# Approximate values from a learned model for materials that may not exist (not simulated directly)

Q: What does ML-r2SCAN give for a CsCdTiNbO$_6$(012) slab (space group Pc)?
A: The E$_{surf}$ is 0.69 J/m2.

Q: What does ML-r2SCAN+rVV10 give for a-S$_{62}$H$_{38}$ (at.%, 2.074 g/cc) (remark: a learned potential made the glass)?
A: The Young's modulus of elasticity is 26.7 GPa.

Task: estimate the ML-r2SCAN result for Sr$_5$Mg$_3$Zr$_3$Cd (space group F$\bar{4}$3m).
Answer: unscreened plasma frequency 1.66 eV

Task: estimate the ML-r2SCAN result for AuCuIn2 (space group P4mm).
Answer: formation energy -0.08 eV per atom